Values estimated by a neural network for materials that may not exist (not first-principles results):

[ML-r²SCAN] TcSn8Pd2W (P-4m2): unscreened Drude ħω_p = 2.64 eV
[ML-r2SCAN+U shifted to the HSE06 gap] Ni3Cr2O8 (C2): optical birefringence (λ → ∞) = 0.205